According to ML-r²SCAN, an YGa2/GaAs(100) Schottky contact has an interface energy of 0.20 J/m².
According to ML-r²SCAN, a LaOs2/GaN(0001) Schottky contact has an interface energy of 0.43 J/m².
At the ML-r²SCAN level, TaMoN on GaN(0001) shows an interface energy of -0.23 J/m².
At the ML-r²SCAN level, a SnP3/ZnTe(001) Schottky contact shows an interface energy of 0.58 J/m².
According to ML-r²SCAN, a NbCrN/AlGaN2(000-1) Schottky contact has an interface energy of -0.24 J/m².
According to ML-r²SCAN, a Ni4B3/N-terminated diamond(111) Schottky contact has an interface energy of 4.92 J/m².
At the ML-r²SCAN level, IrGe on GaN(0001) shows an interface energy of 1.52 J/m².
According to ML-r²SCAN, a Lu5Si3/c-BN(001) Schottky contact has an interface energy of 2.87 J/m².
According to ML-r²SCAN, a Bi/AlGaAs2(110) Schottky contact has an interface energy of 0.68 J/m².
According to ML-r²SCAN, a Ta5Si3/β-Ga2O3(001) Schottky contact has an interface energy of 1.15 J/m².
At the ML-r²SCAN level, a ZrRu/InP(110) Schottky contact shows an interface energy of 0.27 J/m².
According to ML-r²SCAN, an ErSi/ZnTe(001) Schottky contact has an interface energy of -0.08 J/m².
According to ML-r²SCAN, a HfPd3/H-terminated diamond(100) Schottky contact has an interface energy of 1.97 J/m².
At the ML-r²SCAN level, a TiAl/Si(111) Schottky contact, with interfacial B shows an interface energy of 0.31 J/m².
At the ML-r²SCAN level, a Rh2Sb/diamond(110) Schottky contact shows an interface energy of 4.24 J/m².
At the ML-r²SCAN level, a WN/ZnSe(001) Schottky contact shows an interface energy of -0.66 J/m².
At the ML-r²SCAN level, a Ba/AlGaSb2(110) Schottky contact shows an interface energy of -2.12 J/m².
According to ML-r²SCAN, ErAu2 on 4H-SiC(0001) has an interface energy of 1.80 J/m².
According to ML-r²SCAN, an YIr/GaSb(100) Schottky contact has an interface energy of -0.12 J/m².
At the ML-r²SCAN level, ErAs on Si(001), with segregated Ga shows an interface energy of 1.20 J/m².
At the ML-r²SCAN level, a Eu/AlP(110) Schottky contact shows an interface energy of -1.54 J/m².
At the ML-r²SCAN level, a ScPt/ZnTe(110) Schottky contact shows an interface energy of 0.28 J/m².
At the ML-r²SCAN level, an YIn3/4H-SiC(000-1) Schottky contact shows an interface energy of 1.45 J/m².
According to ML-r²SCAN, a ZrVSi/BP(001) Schottky contact has an interface energy of 0.85 J/m².